A fitted model's guesses:

## crystalline W3ZrN4 on an a-HfO2 substrate, interfacial oxygen 7 nm⁻²
ML-r²SCAN results
remark: a learned potential made the glass; this method failed a lab check
effective work function (EWF): 4.81 eV

## crystalline YZrN2 on an a-Al2O3 substrate, interfacial oxygen 7 nm⁻²
ML-r²SCAN results
remark: a learned potential made the glass; this method failed a lab check
effective work function (EWF): 4.34 eV